Tl(0001)/MoC(10−11) | ML-r2SCAN+rVV10 | spacing: 2.52 Å
Bi(0001) on RuO2(100) (rutile structure) | ML-r2SCAN+rVV10 | spacing: 1.75 Å